Properties predicted by machine learning for materials that may not exist.

ML-r2SCAN+rVV10 run on R-3m Ba3V2O8(0001) with an I4/mmm Pt2Si(112) overlayer (remark: this method failed a lab check) finished: work per unit area to separate the interface into two free surfaces = 0.51 J/m²